* monolayer SnS2 on Au(100): ML-r²SCAN+rVV10 with HSE06 band edges (remark: this method failed a lab check) electron injection barrier 0.18 eV